Ni2Ga4ZnThSb2 (Fm-3m, No. 225) by ML-r²SCAN+rVV10 → plasmonic quality −ε1/ε2 at 633 nm 0.14
Al5RuZr (P4/mmm, No. 123) by ML-DFT-r2SCAN → plasmonic quality −ε1/ε2 at 633 nm 0.08
Rh3Pt2Ni3Cu (Cm, No. 8) by ML-DFT-r2SCAN → plasmonic quality −ε1/ε2 at 633 nm 0.70
MgAgGaTi (F-43m, No. 216) by ML-DFT-r2SCAN → plasmonic quality −ε1/ε2 at 633 nm 0.03
Ir2Mg5Nb (Immm, No. 71) by ML-DFT-r2SCAN → plasmonic quality −ε1/ε2 at 633 nm 0.18
Y4RuGa12 (Im-3m) by ML-DFT-r2SCAN → plasmonic quality −ε1/ε2 at 633 nm 0.15
Gd3SbSe2 (Immm) by ML-r²SCAN+rVV10 → plasmonic quality −ε1/ε2 at 633 nm 0.01
ZnMgSc (I4mm, No. 107) by ML-DFT-r2SCAN → plasmonic quality −ε1/ε2 at 633 nm 0.26